Machine-learning estimates, not calculations

formula & theory & remark & work of separation [J/m²] \\
\hline
Tl(0001) in contact with IrO$_{2}$(100) & surrogate r²SCAN+rVV10 & this method has passed no lab check, and failed one on pairs that react & 1.61 \\
Pd(001) in contact with HfN(001) & surrogate r²SCAN+rVV10 & this method has passed no lab check, and failed one on pairs that react & 4.04 \\
ε-Ni$_{3}$N(11$\bar{2}$1) with a tetragonal CoSn$_{2}$(101) overlayer & surrogate r²SCAN+rVV10 & - & 2.74 \\
TiO$_{2}$(101) [I4$_{1}$/amd] with a γ-Ni(111) overlayer & surrogate r²SCAN+rVV10 & this method failed a lab check: work of separation & 1.22 \\
t-HfO$_{2}$(101) with a hexagonal AlB$_{2}$(0001) overlayer & surrogate r²SCAN+rVV10 & this method failed a lab check: work of separation & 1.37 \\
face-centered cubic Pd(111) with a cubic Nb$_{3}$Pt(110) overlayer & surrogate r²SCAN+rVV10 & - & 5.05 \\
defect chalcopyrite ZnAl$_{2}$Te$_{4}$(100) with a tetragonal MgSiAs$_{2}$(101) overlayer & surrogate r²SCAN+rVV10 & - & 0.65 \\
cubic MgAu(110) with an orthorhombic IrSi(101) overlayer & surrogate r²SCAN+rVV10 & - & 2.41 \\
Ba(110) in contact with NaCl(110) & surrogate r²SCAN+rVV10 & this method failed a lab check: a work of adhesion's change between two substrates & 0.48 \\
hexagonal CrSb(0001) with a hexagonal Y$_{5}$Ge$_{3}$(0001) overlayer & surrogate r²SCAN+rVV10 & - & 2.5 \\
trigonal PtS$_{2}$(0001) with a hexagonal Tm(0001) overlayer & surrogate r²SCAN+rVV10 & this method failed a lab check: work of separation & 3.21 \\
rhombohedral CuAlO$_{2}$(11$\bar{2}$0) with a cubic Ir(110) overlayer & surrogate r²SCAN+rVV10 & this method failed a lab check: work of separation & 2.28 \\